Estimated by a model fitted to DFT

Fd-3m PrPt2 (110) deposited on I4_1/a strontium molybdate (001) by ML-predicted r2SCAN+rVV10 (remark: this method failed a lab check: work of separation) → interface separation energy 1.3 J m⁻²